Rough figures, taken from calculations and perturbed at random

At the approximate hybrid DFT (HSE06) level, the O–O complex ($\mathrm{O_{i}}$–$\mathrm{O_{i}}$) in HfO$_2$ (Pca2$_1$, orthorhombic) shows a binding energy of the complex (positive if bound) for neutral defects of 0 eV.
At the approximate hybrid DFT (HSE06) level, the B–Fe complex ($\mathrm{B_{Si}}$–$\mathrm{Fe_{i}}$) in Si shows a binding energy of the complex (positive if bound) for neutral defects of 1.53 eV.